NbO4Sm(010) surface [P2/c, monoclinic], from the bulk band edges by ML-r²SCAN (remark: 4f levels left out) -> ionization energy 7.6 eV
As2GeNb2Si [P-4m2, tetragonal] by ML-r²SCAN -> bulk modulus K 155 GPa
CuPt4S8 [R-3m, rhombohedral] by ML-r²SCAN -> modulus of elasticity in shear 33 GPa
CuO4Sr [P-1, triclinic] by ML-r2SCAN+U and HSE06 -> static dielectric constant 8
Ti2Pd2Pt5 [C2/m] by ML-r²SCAN -> modulus of elasticity in shear 85 GPa
Cr12NiO24Rh3 [R3, rhombohedral] by ML-r2SCAN+U (remark: without LO-TO splitting) -> highest phonon wavenumber at q = 0 (without LO–TO splitting) 682 cm^-1
TaCo2Se2 homobilayer by ML-r2SCAN+rVV10 (remark: this method failed a lab check) -> W_sep 0.36 J/m2
PbHfO3–Sr0.5Ca0.5ZrO3 heterointerface, pseudomorphic on LaInO3(001) by an ML model of a dielectric-dependent hybrid + SOC (remark: this method failed a lab check) -> valence band offset ΔEv (positive if lower in Sr0.5Ca0.5ZrO3) 1.2 eV
Hf47Te24Se20S9 glass by ML-r2SCAN+rVV10 (remark: a learned potential made the glass) -> modulus of elasticity 65 GPa
In2NNi4 [I4/mmm, tetragonal] by ML-r²SCAN -> room-temperature resistivity 24 μΩ·cm
C16H15N [P21, monoclinic], C_H by ML-DD-RSH-CAM (remark: further charges may be stable) -> trap level Et − Ev (+/0) 1.8 eV
AuF15H9La3N3 [P21, monoclinic] by ML-r2SCAN+rVV10 -> bulk modulus K 41 GPa
AlSb–InAlAs (In fraction 0.5625) heterointerface, pseudomorphic on InP(001) by ML-HSE06 + SOC (remark: this method failed a lab check) -> conduction band offset ΔEc (positive if lower in AlSb) -0.5 eV
4H-SiC (0001) covered by PdTe2 by ML-r2SCAN with HSE06 band edges (remark: this method failed a lab check) -> Schottky barrier Φn 1.1 eV
CaYSc2S4 [P2/m] by ML-HSE -> estimated electronic band gap 0.0 eV
La2O7Zr2 pyrochlore, Pd_Zr by ML-r2SCAN with HSE06 band edges (remark: further charges may be stable) -> trap level Et − Ev (+/0) 1.3 eV
Y2Zn17 [R-3m, rhombohedral] by ML-r²SCAN -> orientation-averaged linear expansion coefficient α(300 K) 18 ×10⁻⁶ K⁻¹
monoclinic PbTi3O7 (001)/hexagonal YCuO2 (10-10), lattice match 2 by ML-r2SCAN+rVV10 with HSE06 band edges -> valence band offset ΔEv (positive if lower in YCuO2) -0.8 eV
InPSb (Sb fraction 0.0625)–InP heterointerface, pseudomorphic on InP0.9375Sb0.0625(110) by ML-HSE06 + SOC (remark: this method failed a lab check) -> valence band offset ΔEv (positive if lower in InP) 0.2 eV
F6GaH8N2Na [Fm-3m, cubic] by ML-r²SCAN -> formation energy -1.7 eV per atom
GaNi2Te6 [C2/m, monoclinic] by ML-HSE -> estimated electronic band gap 0.0 eV
AsCaP(001) surface [P4/nmm, tetragonal] by ML-r2SCAN+rVV10 -> work function Φ 4.1 eV
CRbRh [P21/c, monoclinic] by ML-r²SCAN -> estimated electronic band gap 0.0 eV
amorphous Sr56Si36Ti8 oxide by ML-r²SCAN (remark: a learned potential made the glass) -> formation energy per atom -3.2 eV per atom
Ca3OSi [Cmcm, orthorhombic] by ML-r2SCAN+rVV10 -> modulus of elasticity in shear 41 GPa
Pt5Ti3 [Ibam, orthorhombic], Pt–Ti exchange defect, charge: 0 by ML-r²SCAN -> antisite pair formation energy (nearby sites) 1.5 eV
K4O4Rh(20-1) surface [C2/m, monoclinic], from the bulk band edges by ML-HSE -> ionization energy 3.4 eV
MgS [R3m, rhombohedral], N_S by ML-HSE (remark: further charges may be stable) -> trap level Et − Ev (0/-) 1.3 eV
monoclinic Ta2O5 (110)/orthorhombic Pb2OClF (010) by ML-r2SCAN+rVV10 with HSE06 band edges -> valence band offset ΔEv (positive if lower in Pb2OClF) -0.1 eV
amorphous Lu52W48 oxide by ML-r²SCAN (remark: a learned potential made the glass) -> static dielectric constant 12
B2CuPd12PtSn2 [Amm2, orthorhombic] by ML-r²SCAN -> bulk modulus K 179 GPa
monolayer phosphorene supported on TaN (100) by ML-r2SCAN+rVV10 with HSE06 band edges (remark: this method failed a lab check) -> Schottky barrier Φn 0.4 eV